Rough figures, taken from calculations and perturbed at random

[approximate HSE06] 4H-SiC in P63mc, nearest-neighbour pair of Ga occupying one Si site and the C-on-Si substitution: binding energy (positive if they attract) (C_Si(0) + Ga_Si(0) → C_Si–Ga_Si(0)) = 0.37 eV
[approximate HSE06] α-Al2O3, C on Al's site next to Ca on Al's site: binding energy of the neutral pair = 4.56 eV
[approximate HSE06] wurtzite GaN, Ca in place of one Ga atom next to an In atom occupying a Ga site: binding energy in the neutral charge state = 0.6 eV